Formula	Functional	Energy per unit interface area [J/m²]
Ni5Ga3 on BP(110)	ML-r²SCAN	1.60
film of NbGa3 on InGaAs2 (110)	ML-r²SCAN	1.09